Surrogate-model predictions

* BaNiO3(11-20) (P6_3/mmc) with a KCl(100) (Fm-3m) overlayer: surrogate r2SCAN+rVV10 separation work 0.59 J/m^2
* P63/mmc Nb2GaC(0001) on Pmmn Cu3Al(021): surrogate r2SCAN+rVV10 separation work 3.98 J/m^2
* Hf(0001) on top of ZrSiO4(100): surrogate r2SCAN+rVV10 (remark: this method failed a lab check: a work of adhesion's change between two substrates) ideal work of separation (W_sep) 1.83 J/m^2
* CuCrO2(1-102) (R-3m) with a PrOCl(001) (P4/nmm) overlayer: surrogate r2SCAN+rVV10 separation work 0.54 J/m^2
* HfRu(110) (Pm-3m) with a Nb3Se4(10-10) (P6_3/m) overlayer: surrogate r2SCAN+rVV10 separation work 1.98 J/m^2
* YMg(110) (Pm-3m) with a MoP(10-10) (P-6m2) overlayer: surrogate r2SCAN+rVV10 separation work 3.42 J/m^2
* P6/mmm NbAu2(11-20) on P-3m1 ZrTe2(0001): surrogate r2SCAN+rVV10 separation work 1.14 J/m^2
* LiCoO2(0001) (R-3m) with a SrPo(100) (Fm-3m) overlayer: surrogate r2SCAN+rVV10 separation work 0.91 J/m^2